Neural-network predictions for known or invented materials

With ML-RPBE, we obtain for the (110) surface plane of cubic FeRh₄Ga₃ in Im3̄m a DFT-RPBE adsorption energy E_ads of H of -0.4 eV.
With ML-r2SCAN+rVV10, from the Fermi surface, we obtain for trigonal Ge₃C₃Sb₂ in P3m1 an average plasma frequency of 3.5 eV.
Calculations on monolayer PdSe₂ on a NbN (100) electrode with ML-r2SCAN+rVV10 yield a work of separation without relaxation of 2.6 J/m^2.
Calculations on orthorhombic Ba₂Al₃Ge in Pmm2 with ML-r2SCAN yield a predicted electronic band gap of 0.0 eV.
Calculations on amorphous SnO₂–ZnO–Ga₂O₃ (55.5 mol% SnO₂, 39.8 mol% ZnO, 4.7 mol% Ga₂O₃) with ML-r2SCAN+rVV10 (remark: a learned potential made the glass) yield a Young's modulus of 119 GPa.
Calculations on a tetragonal CsAuCl₃ (112)/cubic KF (100) heterostructure, fit 2 with ML-r2SCAN+rVV10 with HSE06 band edges yield a valence band offset (CsAuCl₃ relative to KF) of 1.6 eV.
With ML-r2SCAN+rVV10, we obtain for bilayer MgCl2 (remark: this method failed a lab check) a work of adhesion of 0.17 J/m^2.
With ML-r2SCAN, we obtain for the (101̄) surface plane of triclinic Na₁₂YAgP₈Se₂₄ in P1̄ a surface energy per unit area of 0.2 J/m^2.
With ML-r2SCAN, we obtain for tetragonal NiPdPtSn in P4/nmm a heat of formation of -0.3 eV per atom.
With ML-r2SCAN, we obtain for a TiPt₃/Si (111) Schottky contact, with segregated B an interfacial energy σ of 0.3 J/m^2.
Calculations on Nd_Sr in trigonal SrMg₅As₄ in P3̄m1 with ML-r2SCAN with HSE06 band edges (remark: further charges may be stable; 4f levels left out) yield a trap level Et − Ev (0/+) of 1.5 eV.
Calculations on tetragonal NaBr in P4̄2₁m with ML-r2SCAN+rVV10 yield a heat of formation of -1.7 eV per atom.